ML-r²SCAN gives InIrTa (P-62m) a spectral reflectance R(λ) at 650 nm of 52.6 %.
ML-r²SCAN predicts that Au₄Ba₂Cu₃Mg (P-4m2) has a spectral reflectance R(λ) at 650 nm of 62.9 %.
ML-r²SCAN gives InLu₃N (Pm-3m) a spectral reflectance R(λ) at 650 nm of 53.3 %.
ML-r²SCAN predicts that CrNi₂Rh (P4/mmm) has a spectral reflectance R(λ) at 650 nm of 67.5 %.
ML-r²SCAN gives AuGe₂Rh (Cmcm) a spectral reflectance R(λ) at 650 nm of 53.4 %.
ML-r²SCAN predicts that Cr₄NiRu₃ (Pmmm) has a spectral reflectance R(λ) at 650 nm of 62.6 %.
ML-r²SCAN gives BiTiV₂ (P4₂/mmc) a spectral reflectance R(λ) at 650 nm of 56.1 %.
ML-r²SCAN gives Ni₂RuZn₈ (C2/m) a spectral reflectance R(λ) at 650 nm of 56.7 %.